Estimates, from a fitted model

What's the ML-estimated bandgap of TlBO3? It's 2.65 eV.

What's the ML-estimated bandgap of CrOCl0.9Br0.1? It's 2.40 eV.

What's the ML-estimated bandgap of YbTiAgS4? It's 1.02 eV.

What's the ML-estimated bandgap of Al0.96Mn0.04N? It's 5.28 eV.